Q: What does ML-DFT (r2SCAN) give for TiMn (No. 2)?
A: The bulk modulus under hydrostatic loading is 78 GPa.

Task: estimate the ML-r2SCAN+rVV10 shifted to the HSE06 gap result for Tl$_{2}$TeI$_{6}$ (No. 14).
Answer: ideal PCE at 0.5 μm absorber thickness (direct transitions only) 15.3 %

Task: estimate the ML-r2SCAN with HSE06 band edges result for Cl at the S position in BiRhS (No. 198) (at the defect's most favorable μ limit) (remark: further charges may be stable).
Answer: defect formation energy of the 0 charge state for E$_{F}$ at the valence band edge 1.13 eV

Task: estimate the ML-hybrid DFT (HSE06) result for CaPdF$_{5}$ (No. 15).
Answer: predicted direct band gap 2.85 eV

Q: What does ML-DFT (r2SCAN) give for La$_{2}$In$_{5}$Ni$_{5}$P$_{2}$ (No. 12)?
A: The lowest Drude plasma frequency is 2.26 eV.

Task: estimate the ML-r2SCAN+rVV10 result for KHg$_{3}$Cd$_{3}$NpAs$_{3}$Se$_{12}$ (No. 1).
Answer: total magnetic moment per atom 0.004 Bohr magnetons per atom

Task: estimate the ML-DFT (r2SCAN) result for MgSc$_{4}$O$_{6}$ (No. 12).
Answer: ρ 4.06 g/cm³

Q: What does ML-DFT (r2SCAN) give for Zr$_{4}$Ga$_{2}$N (No. 141)?
A: The R at the reflectance dip is 47.2 %.

Task: estimate the ML-DFT (r2SCAN) result for Ba$_{3}$Al$_{3}$Sn$_{2}$ (No. 63).
Answer: interband part of Im ε(ω) at a photon energy of 1 eV 17.4

Q: What does ML-DFT (r2SCAN) give for La$_{5}$ScZn$_{12}$Ga$_{5}$ (No. 193)?
A: The V/N is 19.9 A^3/atom.

Q: What does ML-DFT (r2SCAN) give for ReO2 (P21/c)?
A: The phonon free energy at 100 K is 75.8 meV atom⁻¹.

Task: estimate the ML-DFT (r2SCAN) result for Mn2MgPd4Zn (Cmmm).
Answer: elastic anisotropy index Aᵁ 1.16

Task: estimate the ML-DFT (r2SCAN) result for CuZnGeO$_{4}$ (No. 2).
Answer: E(VB) − E(VB−1) 0.024 eV

Q: What does ML-r2SCAN+rVV10 give for Cd2BeSe3 (Imm2)?
A: The Pugh ratio (K/G) is 2.64.

Q: What does ML-DFT (r2SCAN) give for the neutral Mg vacancy in MgZnS$_{2}$ (No. 115) (in the magnesium-rich limit)?
A: The change in net magnetisation is 0.11 Bohr magnetons.

Task: estimate the ML-r2SCAN+rVV10 result for Th$_{3}$InSb$_{2}$ (No. 71).
Answer: Fermi-surface rms average of v$_{F}$ 4.79 ×10⁵ m/s